Machine-learning estimates, not calculations

Q: What does surrogate HSE06 give for As on Ge's site next to interstitial Cr in diamond-cubic Ge in Fd-3m?
A: The Eb for As(Ge)^• + Cr(i)^× -> (As(Ge)–Cr(i))^• (energy cost of separating the pair) is 0.24 eV.